Estimated by a model fitted to DFT

formula  functional  remark  result
L10 MnPt(110)/rhombohedral RbTmO2(10-14) interface  ML-predicted r2SCAN+rVV10  this method failed a lab check: work of separation  work per unit area to separate the interface into two free surfaces 1.17 J m-2
Pm-3m HfRu(100) on P63/mcm Nb5N6(10-10)  ML-predicted r2SCAN+rVV10  -  work per unit area to separate the interface into two free surfaces 4.12 J m-2
R-3c LaCuO3(10-14) on Pm-3m ScPt(110)  ML-predicted r2SCAN+rVV10  -  work per unit area to separate the interface into two free surfaces 4.14 J m-2
γ′-Cu3Al(100)/cubic LiZn(111) interface  ML-predicted r2SCAN+rVV10  -  work per unit area to separate the interface into two free surfaces 1.76 J m-2
hexagonal Ru(0001)/ε-ZnO2H2(001) interface  ML-predicted r2SCAN+rVV10  this method failed a lab check: work of separation  work per unit area to separate the interface into two free surfaces 1.41 J m-2
rock-salt MgO(100)/rhombohedral Ba2NF(10-14) interface  ML-predicted r2SCAN+rVV10  -  work per unit area to separate the interface into two free surfaces 0.71 J m-2
BN(0001) (layered boron nitride structure)–V(110) interface  ML-predicted r2SCAN+rVV10  this method failed its lab check  reversible work per unit area to separate the interface into two free surfaces 1.14 J m-2
Pnma Pt2Ge3(100) on Fm-3m NdSe(100)  ML-predicted r2SCAN+rVV10  -  work per unit area to separate the interface into two free surfaces 1.84 J m-2
cubic Ar(100)/orthorhombic GeSe(100) interface  ML-predicted r2SCAN+rVV10  -  work per unit area to separate the interface into two free surfaces 0.15 J m-2
orthorhombic Nb3B4(001)/orthorhombic PdGe(101) interface  ML-predicted r2SCAN+rVV10  -  work per unit area to separate the interface into two free surfaces 3.62 J m-2
cubic HfC(100)/rhombohedral KPrO2(10-14) interface  ML-predicted r2SCAN+rVV10  this method failed a lab check: work of separation  work per unit area to separate the interface into two free surfaces 0.72 J m-2
fcc Pd(100)/orthorhombic KNbO3(100) interface  ML-predicted r2SCAN+rVV10  this method failed a lab check: work of separation  work per unit area to separate the interface into two free surfaces 0.53 J m-2